Output of a DFT surrogate.

With ML-r2SCAN meta-GGA, we obtain for monoclinic CaSO3 (calcium sulfite) [P21/c, no. 14] a Debye temperature Θ_D based on the mean phonon frequency ⟨ω⟩ of 799 K.